Machine-learning estimates, not calculations

* K(110) on GaN(11−20): surrogate r²SCAN+rVV10 (remark: this method failed its lab check) W_sep 0.81 J/m²
* PtSi(100) on a TaN(10-10) [P-62m] substrate: surrogate r²SCAN+rVV10 W_sep 3.47 J/m²
* La(001) on NiSi(210): surrogate r²SCAN+rVV10 (remark: this method has passed no lab check, and failed one on pairs that react) W_sep 3.17 J/m²
* Ca(001) on V-ended V2AlC(0001): surrogate r²SCAN+rVV10 (remark: this method has passed no lab check, and failed one on pairs that react) W_sep 2.11 J/m²
* ErMg(110) on a cubic CdSe(110) substrate: surrogate r²SCAN+rVV10 (remark: this method failed a lab check: work of separation) W_sep 1.84 J/m²
* Ta2Si(112) on a K2S(111) substrate: surrogate r²SCAN+rVV10 (remark: this method failed a lab check: work of separation) W_sep 1.24 J/m²
* Ta2B(001) on a SrS(100) substrate: surrogate r²SCAN+rVV10 (remark: this method failed a lab check: work of separation) W_sep 1.21 J/m²
* P42/mnm TaO2(100) on Pnma CaH2(100): surrogate r²SCAN+rVV10 (remark: this method failed a lab check: work of separation) W_sep 1.51 J/m²
* Ni(111) on HfC(001): surrogate r²SCAN+rVV10 (remark: this method has passed no lab check, and failed one on pairs that react) W_sep 3.12 J/m²
* Si(110) on a SiS2(100) substrate: surrogate r²SCAN+rVV10 W_sep 0.24 J/m²
* Zr5Si3(10-10) on an YSi(001) substrate: surrogate r²SCAN+rVV10 W_sep 2.65 J/m²
* Pnma Ni2Si(101) on Pm-3m TiTc(111): surrogate r²SCAN+rVV10 W_sep 4.54 J/m²